Formula; Theory; Remark; Predicted optical gap E_opt from Tauc extrapolation [eV]
non-crystalline Hf22.1Al10.5Zr2.5O64.9; ML-r2SCAN with HSE06's shift; "a learned potential made the glass; this method failed a lab check"; 5.52
non-crystalline Si22.3Mg10.9B4.5O62.3; ML-r2SCAN with HSE06's shift; "a learned potential made the glass; this method failed a lab check"; 6.46